Calculated results with some random noise added

crystal & case & method & binding energy (positive if they attract) (between neutral defects) [eV] \\
\hline
hafnon, HfSiO4 & vacancy on the Hf sublattice and Si at a site normally held by Hf side by side & approximate HSE06 & 2.61 \\